{"compound": "RuPt₃Te₈ (ruthenium platinum telluride)", "space_group": "P-3m1", "system": "(0001)-oriented surface", "method": "an ML model of the study of adsorption in HSE06+D4 (starting from r²SCAN's structures)", "CH₃ adsorption energy (HSE06+D4) [eV]": 1.15}
{"compound": "La₂EuH₈ (lanthanum europium hydride)", "space_group": "Immm", "system": "(011)-oriented surface", "method": "an ML model of the study of adsorption in HSE06+D4 (starting from r²SCAN's structures)", "H adsorption energy (HSE06+D4) [eV]": -0.26}
{"compound": "ZrPdAu intermetallic", "space_group": "Pnma", "system": "(210)-oriented surface", "method": "ML-RPBE", "RPBE adsorption energy of N [eV]": -0.33}
{"compound": "Hf5Ta5B4C6", "space_group": "C2/m", "system": "(31-1) surface", "method": "ML-RPBE", "RPBE adsorption energy of S [eV]": -2.22}
{"compound": "NaPbTe", "space_group": "P-3m1", "system": "(10-10) surface", "method": "ML-RPBE", "RPBE adsorption energy of N [eV]": 2.00}
{"compound": "LaGa₁₁ intermetallic", "space_group": "I4₁/amd", "system": "(210)-oriented surface", "method": "an ML model of the study of adsorption in HSE06+D4 (starting from r²SCAN's structures)", "HCOO adsorption energy (HSE06+D4) [eV]": -2.17}
{"compound": "Mn₂PtTe₆ (manganese platinum telluride)", "space_group": "P2₁/c", "system": "(100)-oriented surface", "method": "ML-RPBE", "RPBE adsorption energy of H [eV]": 0.36}
{"compound": "Ti₄C₂As", "space_group": "Cmcm", "system": "(001)-oriented surface", "method": "ML-RPBE", "ΔE_ads(CH₃) at the RPBE level [eV]": -0.29}
{"compound": "ThPt₂Li₂ intermetallic", "space_group": "I4/mmm", "system": "(103)-oriented surface", "method": "ML-RPBE", "RPBE adsorption energy of H [eV]": -0.28}
{"compound": "Ta₂In₂Ga₃SbAs₂Pd₃", "space_group": "P1", "system": "(10-2)-oriented surface", "method": "ML-RPBE", "RPBE adsorption energy of H [eV]": -0.26}
{"compound": "MnCo₂Zn₂ intermetallic", "space_group": "R-3m", "system": "(0001)-oriented surface", "method": "ML-RPBE", "RPBE adsorption energy of S [eV]": -1.05}
{"compound": "WNi3P4", "space_group": "P21/m", "system": "(10-1) surface", "method": "an ML model of the study of adsorption in HSE06 (starting from r²SCAN's structures)", "E_ads of CO (HSE06) [eV]": -1.04}
{"compound": "Mn₁₁Zn₆Rh₁₀ intermetallic", "space_group": "C2/m", "system": "(40-1)-oriented surface", "method": "ML-r2SCAN", "r²SCAN ΔE_ads(H) [eV]": -0.70}
{"compound": "P₈Ag", "space_group": "I4/mmm", "system": "(105)-oriented surface", "method": "ML-r2SCAN", "r²SCAN ΔE_ads(F) [eV]": -0.77}
{"compound": "La2MnIr3", "space_group": "R-3m", "system": "(01-18) surface", "method": "ML-RPBE", "RPBE adsorption energy of H [eV]": -0.75}
{"compound": "Ca₃In intermetallic", "space_group": "Pm-3m", "system": "(111)-oriented surface", "method": "an ML model of the study of adsorption in HSE06+D4 (starting from r²SCAN's structures)", "OH adsorption energy (HSE06+D4) [eV]": -2.55}
{"compound": "BaCu₉Zn₄ intermetallic", "space_group": "I4/mcm", "system": "(102)-oriented surface", "method": "ML-BEEF-vdW, on RPBE's structures", "ΔE_ads of O* (DFT, BEEF-vdW) [eV]": -0.58}
{"compound": "La₂Cu₃Al₅ intermetallic", "space_group": "P4mm", "system": "(102)-oriented surface", "method": "an ML model of the study of adsorption in HSE06 (starting from r²SCAN's structures)", "E_ads(H) from HSE06 [eV]": -0.67}
{"compound": "La₈Zn₁₀Au intermetallic", "space_group": "P-6", "system": "(10-10)-oriented surface", "method": "ML-RPBE", "ΔE_ads(CO) at the RPBE level [eV]": -1.61}
{"compound": "YRhAl₃ intermetallic", "space_group": "Pnma", "system": "(001)-oriented surface", "method": "ML-RPBE", "RPBE adsorption energy of H [eV]": -0.54}
{"compound": "NbV₃Sn₂C₂ (niobium vanadium tin carbide)", "space_group": "P3m1", "system": "(01-11)-oriented surface", "method": "ML-RPBE", "ΔE_ads(CH₃) at the RPBE level [eV]": 0.37}
{"compound": "Sc₂Mn₃Fe intermetallic", "space_group": "Cmcm", "system": "(101)-oriented surface", "method": "an ML model of the study of adsorption in HSE06 (starting from r²SCAN's structures)", "E_ads(H) from HSE06 [eV]": -1.01}
{"compound": "scandium monobismuthide", "space_group": "Fm-3m", "system": "(310)-oriented surface", "method": "ML-RPBE", "RPBE adsorption energy of H [eV]": 0.69}
{"compound": "SbNiBi", "space_group": "Pnma", "system": "(100)-oriented surface", "method": "an ML model of the study of adsorption in HSE06+D4 (starting from r²SCAN's structures)", "N adsorption energy (HSE06+D4) [eV]": 1.54}
{"compound": "Zn", "space_group": "R-3m", "system": "(11-20) surface", "method": "an ML model of the study of adsorption in HSE06 (starting from r²SCAN's structures)", "E_ads(O) from HSE06 [eV]": 0.55}
{"compound": "Co₄GeP₃", "space_group": "P2₁/m", "system": "(013)-oriented surface", "method": "ML-RPBE", "ΔE_ads(CO) at the RPBE level [eV]": -1.34}
{"compound": "RuCo", "space_group": "P4/nmm", "system": "(001) surface", "method": "ML-RPBE", "RPBE adsorption energy of H [eV]": -0.29}
{"compound": "OsFe₂Ir₃ intermetallic", "space_group": "Cmmm", "system": "(131)-oriented surface", "method": "ML-RPBE", "RPBE adsorption energy of Cl [eV]": -0.99}
{"compound": "InCuNi₂S₃ (indium copper nickel sulfide)", "space_group": "P-4m2", "system": "(001)-oriented surface", "method": "ML-RPBE", "RPBE adsorption energy of H [eV]": 0.27}
{"compound": "Fe₂Cu intermetallic", "space_group": "Cmcm", "system": "(010)-oriented surface", "method": "ML-RPBE", "RPBE adsorption energy of H [eV]": -0.23}
{"compound": "copper(I) arsenide", "space_group": "Pm-3m", "system": "(111)-oriented surface", "method": "ML-RPBE", "ΔE_ads(OH) at the RPBE level [eV]": 0.34}
{"compound": "RuIrP", "space_group": "F-43m", "system": "(111) surface", "method": "an ML model of the study of adsorption in HSE06+D4 (starting from r²SCAN's structures)", "H adsorption energy (HSE06+D4) [eV]": -0.65}